Estimates, from a fitted model

For each compound: ML-estimated enthalpy of formation from the elements [eV per atom]; ML-estimated thermal conductivity [W m⁻¹ K⁻¹]; ML-estimated bulk modulus K [GPa]
Ce7Cu0.06Pt2.94: -0.77 1.0 43.1
Ti4La6SiO19: -3.63 2.0 149
K6Ge10O23: -2.08 3.9 92
Mg2NI (R-3m): -1.02 3.4 69
Pt7Zr2: -0.99 26 238
Ca2Y2O5: -3.63 2.9 119
TbBrO: -3.27 3.1 47.8
O12Mo: -0.31 1.9 11.3
In4GeO4: -1.44 3.4 80
HgH2S2: -0.15 1.2 14.4
CaSi2HgO6: -2.72 2.9 104
BiMg: -0.27 16 35.3
In2Y3: -0.55 1.8 58
AuCo: 0.10 45 169
LuBr3: -2.12 1.5 17.7
Tl3Ba5: -0.44 1.0 19.2